Estimated by a model fitted to DFT

Calculations on a fcc Cu (110)/tetragonal Ba2SnO4 (001) junction with estimated r2SCAN+rVV10 (remark: this method failed a lab check: work of separation) yield a work of separation W_sep of 0.95 J m⁻².
With estimated r2SCAN+rVV10, we obtain for a Chevrel-phase Mo3Te4 (10-11)/ferroelectric orthorhombic HfO2 (100) junction (remark: this method failed a lab check: work of separation) a work of separation W_sep of 0.72 J m⁻².
With estimated r2SCAN+rVV10, we obtain for a hexagonal ZrB2 (10-11)/hcp Os (10-10) junction a work of separation W_sep of 4.64 J m⁻².
Calculations on a bcc W (110)/cubic CoAl (100) junction with estimated r2SCAN+rVV10 yield a work of separation W_sep of 5.96 J m⁻².
With estimated r2SCAN+rVV10, we obtain for an antifluorite Na2O (110)/cubic CdTe (110) junction a work of separation W_sep of 0.47 J m⁻².
Calculations on a trigonal Sc2C (0001)/double perovskite Ca3WO6 (10-1) junction with estimated r2SCAN+rVV10 (remark: this method failed a lab check: work of separation) yield a work of separation W_sep of 2.56 J m⁻².
Calculations on a fcc Ag (110)/orthorhombic SiS2 (110) junction with estimated r2SCAN+rVV10 (remark: this method failed a lab check: work of separation) yield a work of separation W_sep of 0.4 J m⁻².
Calculations on a cubic TaC (100)/cubic KCl (100) junction with estimated r2SCAN+rVV10 (remark: this method failed a lab check: work of separation) yield a work of separation W_sep of 0.47 J m⁻².
Calculations on a cubic PdCu3 (100)/chalcopyrite CaGeN2 (100) junction with estimated r2SCAN+rVV10 (remark: this method failed a lab check: work of separation) yield a work of separation W_sep of 2.4 J m⁻².
With estimated r2SCAN+rVV10, we obtain for a bcc W (110)/cubic YP (100) junction a work of separation W_sep of 2.64 J m⁻².
Calculations on a Cd (0001)/CoSi2 (110) (fluorite structure) stack with estimated r2SCAN+rVV10 (remark: this method has passed no lab check, and failed one on pairs that react) yield a work of separation W_sep of 1.68 J m⁻².
Calculations on a tetragonal MnIr (101)/cubic LaRh2 (110) junction with estimated r2SCAN+rVV10 yield a work of separation W_sep of 3.54 J m⁻².
Calculations on Pb(111) on SrMoO4(001) (scheelite structure) with estimated r2SCAN+rVV10 (remark: this method failed a lab check: a work of adhesion's change between two substrates) yield a work of separation W_sep of 0.35 J m⁻².
With estimated r2SCAN+rVV10, we obtain for Fd-3m YIr2(110) on Fm-3m Pt(100) a work of separation W_sep of 4.47 J m⁻².
Calculations on a hexagonal Ru (10-11)/orthorhombic HfSi (110) junction with estimated r2SCAN+rVV10 yield a work of separation W_sep of 4.61 J m⁻².
Calculations on a tetragonal VNi3 (001)/hexagonal NbSi2 (0001) junction with estimated r2SCAN+rVV10 yield a work of separation W_sep of 4.95 J m⁻².